cubic Au3 Ba1 Ca4 Fe1 Zn1 (F4̄3m) | ML-DFT-r2SCAN | reflectance (550 nm) 59 %
tetragonal Al1 Pd5 Te1 (P4/mmm) | ML-DFT-r2SCAN | reflectance (550 nm) 64 %
tetragonal Cu1 Hf3 Rh2 (P4̄2m) | ML-DFT-r2SCAN | reflectance (550 nm) 46 %
rhombohedral Ag7 Ba8 Ca1 Ge1 Sr7 (R3̄m) | ML-DFT-r2SCAN | reflectance (550 nm) 51 %